Estimates for ideal, clean interfaces

1. TeO2(101)/Mo(110) interface: ML-r2SCAN+rVV10 (remark: this method failed a lab check: a work of adhesion's change between two substrates) interface separation energy 3 J m-2
2. cubic YB6(110)/tetragonal ZrAl3(001) stack: ML-r2SCAN+rVV10 work of separation per unit area 2.7 J m-2
3. cubic ZrRh3(111)/hexagonal V2AlC(0001) stack: ML-r2SCAN+rVV10 work of separation per unit area 5.8 J m-2
4. rutile-type TiO2(100)/Li(110) interface: ML-r2SCAN+rVV10 (remark: this method failed a lab check: a work of adhesion's change between two substrates) interface separation energy 1.8 J m-2
5. rutile-type GeO2(101)/Bi(0001) interface: ML-r2SCAN+rVV10 (remark: this method failed a lab check: a work of adhesion's change between two substrates) interface separation energy 0.5 J m-2
6. cubic VN(100)/SnSe(010) [Cmcm] stack: ML-r2SCAN+rVV10 (remark: this method failed a lab check: work of separation) work of separation per unit area 1 J m-2
7. antiperovskite Ti3AlN(100)/orthorhombic AgCuS(010) stack: ML-r2SCAN+rVV10 (remark: this method failed a lab check: work of separation) work of separation per unit area 2.6 J m-2
8. fcc Au(100)/rhombohedral Bi(01-12) stack: ML-r2SCAN+rVV10 work of separation per unit area 1.6 J m-2
9. tetragonal AlInAs2(001) [zincblende (100)]/tetragonal Cu2ZnSnSe4(001) stack: ML-r2SCAN+rVV10 work of separation per unit area 1.8 J m-2
10. Pnma ZrPtGe(101) on Fm-3m ScS(100): ML-r2SCAN+rVV10 work of separation per unit area 1.7 J m-2
11. anti-ThCr2Si2-type Gd2BiO2(101)/hexagonal CdSe(11-20) stack: ML-r2SCAN+rVV10 (remark: this method failed a lab check: work of separation) work of separation per unit area 0.5 J m-2
12. hexagonal Co(10-10)/monoclinic Y2S3(10-1) stack: ML-r2SCAN+rVV10 (remark: this method failed a lab check: work of separation) work of separation per unit area 1.5 J m-2
13. I4/mcm Ta5Si3(110) on P-3m1 MgBe2N2(0001): ML-r2SCAN+rVV10 (remark: this method failed a lab check: work of separation) work of separation per unit area 2.4 J m-2
14. TiSi2(111) [Fddd]/fcc Pd(110) stack: ML-r2SCAN+rVV10 work of separation per unit area 4.6 J m-2
15. hexagonal Nb3S4(11-20)/orthorhombic NiGe(001) stack: ML-r2SCAN+rVV10 work of separation per unit area 1.3 J m-2
16. WC-type MoP(10-11)/hexagonal WSe2(0001) stack: ML-r2SCAN+rVV10 (remark: this method failed a lab check: work of separation) work of separation per unit area 0.8 J m-2